At the ML-DFT (r2SCAN) level, orthorhombic BaMg3Ag2 in Cmcm, No. 63 shows a plasma energy ħω_p of 3.66 eV. At the ML-DFT (r2SCAN) level, tetragonal MgRhCu2 in P4/mmm, No. 123 shows a plasma energy ħω_p of 5.36 eV. According to ML-DFT (r2SCAN), orthorhombic V4MnN2 in Cmcm, No. 63 has a plasma energy ħω_p of 2.65 eV. At the ML-DFT (r2SCAN) level, Ag6CrF12 in R-3 shows a plasma energy ħω_p of 0.58 eV. According to ML-DFT (r2SCAN), tetragonal BaMgPt2Al in I-4m2, No. 119 has a plasma energy ħω_p of 4.81 eV. According to ML-r2SCAN+rVV10, monoclinic Ho16B4Br23 in C2/m, No. 12 has a plasma energy ħω_p of 1.08 eV. According to ML-DFT (r2SCAN), orthorhombic Ba3Al3In3Co4Au3 in Fmm2, No. 42 has a plasma energy ħω_p of 2.32 eV. At the ML-DFT (r2SCAN) level, trigonal Y2MgAu3 in P-3m1, No. 164 shows a plasma energy ħω_p of 4.17 eV. According to ML-DFT (r2SCAN), Sr2VSiPt10 in I4cm has a plasma energy ħω_p of 3.05 eV. At the ML-r2SCAN, from the Fermi surface level, orthorhombic YSc2Sr in Cmcm, No. 63 shows a direction-averaged plasma frequency of 1.64 eV. According to ML-DFT (r2SCAN), orthorhombic SrAg2GeAl in Imm2, No. 44 has a plasma energy ħω_p of 4.71 eV. At the ML-DFT (r2SCAN) level, tetragonal Pd5Pt4Si4 in I4/m, No. 87 shows a plasma energy ħω_p of 4.08 eV. At the ML-DFT (r2SCAN) level, orthorhombic La3Pd3As2Ba in Amm2, No. 38 shows a plasma energy ħω_p of 2.22 eV. At the ML-DFT (r2SCAN) level, tetragonal Y2Ni3RhSi4 in P-4m2, No. 115 shows a plasma energy ħω_p of 4.29 eV. According to ML-DFT (r2SCAN), monoclinic GeMoO4 in C2/m, No. 12 has a plasma energy ħω_p of 1.09 eV. According to ML-DFT (r2SCAN), orthorhombic Al4Cu2Re2SiW4 in Cmmm, No. 65 has a plasma energy ħω_p of 3.16 eV.